ML estimates for known or invented materials.

BaZnAg4 (No. 216) was studied in ML-r²SCAN, where its estimated electronic band gap equals 0.00 eV.

the Sc4NS2(010) surface (No. 65) was studied in ML-r²SCAN, where its specific surface energy equals 0.82 J m-2.

ZrScIn2BiSb2Au4 (No. 139) was studied in ML-r²SCAN, where its enthalpy of formation equals -0.45 eV per atom.

Os2GeSb (No. 26) was studied in ML-r²SCAN, where its plasma energy ħω_p equals 2.82 eV.

the AlAsSb (Sb content 81.25%)/In0.5625Ga0.4375As0.75Sb0.25 interface, (001) orientation, at the in-plane lattice constant of Al0.5Ga0.5Sb was studied in ML-HSE06 with spin–orbit coupling (remark: this method failed a lab check), where its VBM of AlAs0.1875Sb0.8125 relative to In0.5625Ga0.4375As0.75Sb0.25 equals -0.20 eV.

Within ML-HSE06 with spin-orbit coupling where it matters, over all directions, ScYN2 (No. 26) is found to have an effective mass of electrons of 0.48 m_e.

Y6BiSb3As2 (P-421m) was studied in ML-r2SCAN+rVV10, where its plasma energy ħω_p equals 2.18 eV.

Within ML-r²SCAN, Cs8Ti10BeZn3H2O29 (No. 1) is found to have an enthalpy of formation of -2.71 eV per atom.

Within ML-r2SCAN with HSE06 band edges, Er on Ag's site in AgRhO2 (R-3m) (in the growth that favours it most) (remark: further charges may be stable) is found to have a defect formation energy at mid-gap of 5.05 eV.

lanthanum in aluminum at 700 K was studied in ML-r²SCAN, where its free energy of solute segregation to grain boundaries equals -1.80 eV.

Within ML-HSE, NaSr2RhO4 (No. 65) is found to have an estimated electronic band gap of 2.25 eV.

the β-AlGaO3/β-Al0.5In0.25Ga1.25O3 interface, (010) orientation, at the in-plane lattice constant of β-Al0.75In0.5Ga0.75O3 was studied in an ML model of a dielectric-dependent hybrid with spin–orbit coupling (remark: this method failed a lab check), where its VBM of β-AlGaO3 relative to β-Al0.5In0.25Ga1.25O3 equals -0.09 eV.

BaAg4Zn2Al (R-3m) was studied in ML-r²SCAN, where its enthalpy of formation equals -0.13 eV per atom.

Ag2MgGeSe2S2 (No. 7) was studied in ML-HSE, where its estimated electronic band gap equals 1.98 eV.

Within ML-RPBE, the Hf5Sc5Ir8Si20(010) surface (No. 38) is found to have an energy of chlorine adsorption with the revised Perdew–Burke–Ernzerhof (RPBE) functional of -1.63 eV.

the MgAlON(120) surface (No. 29) (from the bulk band edges) was studied in ML-HSE, where its VBM depth below vacuum equals 5.84 eV.

Within ML-r²SCAN, a dilute La solute in Ag is found to have a solution energy relative to the elemental solute of 0.04 eV.

Ca3SiO5 (No. 129) was studied in ML-r²SCAN, where its estimated electronic band gap equals 4.56 eV.

Within ML-r²SCAN, the Cs6YCd3P9O30(101) surface (No. 62) is found to have a specific surface energy of 0.42 J m-2.

A neutral vacancy on the selenium sublattice in ordered BaHf0.5Ti0.5Se3 (No. 69) (μ_Se at the Se-rich limit) was studied in ML-r2SCAN+rVV10, where its formation energy equals 1.63 eV.

Within ML-r²SCAN, Y2Hf3Co15Si5C5 (P6/mmm) is found to have a G of 132 GPa.

Ba2BiGaO6 (No. 186) was studied in ML-r²SCAN, where its G equals 62 GPa.

Cs3TiCl7 (No. 127) was studied in ML-r2SCAN+rVV10, where its hole effective mass equals 2.64 m_e.

Within ML-HSE, chlorine on the oxygen site in orthorhombic PrScO3 (remark: further charges may be stable; 4f levels left out) is found to have a charge-state transition level (0/+1) referenced to the VBM of 5.44 eV.

Within ML-r²SCAN, the EuPd2Ge(0001) surface (No. 147) is found to have a workfunction of 2.58 eV.

Within ML-r²SCAN, Ba8Cr3C8 (C2/m) is found to have a plasma energy ħω_p of 1.30 eV.

Li2PbCl4 (No. 65) was studied in ML-HSE, where its estimated electronic band gap equals 4.50 eV.

Within ML-r²SCAN, the Ac2Ge2O7(011) surface (No. 14) is found to have a VBM depth below vacuum of 5.38 eV.

a NiAl(110) coating on Si-terminated X1 oxyorthosilicate-structured La2SiO5(010) was studied in ML-r2SCAN+rVV10 (remark: this method failed a lab check), where its reversible work per unit area to separate the interface into two free surfaces equals 0.92 J m-2.

Cs2Ra2SrZn3WO10 (No. 8) was studied in ML-r2SCAN+rVV10, where its estimated electronic band gap equals 2.78 eV.

the InP/In0.375Ga0.625As0.8125Sb0.1875 interface, (001) orientation, at the in-plane lattice constant of GaSb was studied in ML-HSE06 with spin–orbit coupling (remark: this method failed a lab check), where its VBM of InP relative to In0.375Ga0.625As0.8125Sb0.1875 equals -0.55 eV.

the In24Sc7BN32(001) surface (No. 1) was studied in ML-r²SCAN, where its specific surface energy equals 1.34 J m-2.